Properties predicted by machine learning for materials that may not exist (not first-principles results)

1. monoclinic La₃Fe₂Se₁₀ [C2/m, monoclinic]: ML-r2SCAN+U elastic constant (C44) 25.3 GPa
2. tetragonal LaSc₄In₅ [P4/mmm, tetragonal]: ML-r²SCAN states at Fermi level 0.561 per eV per atom
3. monoclinic PSb(SeO₃)₄ [P2₁/c, monoclinic]: ML-r²SCAN longitudinal sound speed 3.98 km/s
4. tetragonal Zr₂Sc₁₇B₁₅C₂ [I4mm, tetragonal]: ML-r²SCAN net magnetic moment 0.002 μB/atom
5. cubic Co₇NiSi₁₆ [Fm-3m, cubic]: ML-r²SCAN interband ε2 (1.25 eV) 4.63
6. tetragonal EuMg₂Al₉In [P4/mmm, tetragonal]: ML-r²SCAN absorption of a small sphere in water (400 to 700 nm) 6.79 μm²/μm³
7. monoclinic C₃H₁₂GaP [P2₁/m, monoclinic]: ML-r2SCAN+rVV10 estimated least direct gap slope with log volume -0.30 eV
8. monoclinic In₂GeS₄ [C2/m, monoclinic]: ML-r2SCAN+rVV10 elastic constant (C12) 39 GPa
9. tetragonal CoSBe₂ [P4/mmm, tetragonal]: ML-r²SCAN magnetisation 0.004 T
10. LaInO₃(100) (orthorhombic perovskite type)–Cu(111) interface: ML-r2SCAN+rVV10 (remark: this method failed a lab check) work of adhesion (at most twice the metal's surface energy) 1.36 J/m²
11. orthorhombic Sc₂TiGaSb₃O₁₂ [Cmce, orthorhombic]: ML-r²SCAN elastic constant (C12) 75 GPa
12. YTaO₄(010) [P2/c] covered by Ho(0001) [P6₃/mmc]: ML-r2SCAN+rVV10 shortest distance across 2.21 Å
13. trigonal Pd₄Be₇Si [P-3m1, trigonal]: ML-r²SCAN interband ε2 (0.75 eV) 41.8
14. tetragonal MnH₂ (manganese dihydride) [I4/mmm, tetragonal], (100)-oriented surface: ML-r²SCAN tensile surface stress averaged over directions 1.05 N/m
15. cubic ZnNi₄Al [F-43m, cubic]: ML-r²SCAN elastic constant (C11) 247 GPa
16. triclinic CaCu₂(N₂Se₇)₂ [P-1, triclinic]: ML-r²SCAN volume 25.4 Å³/atom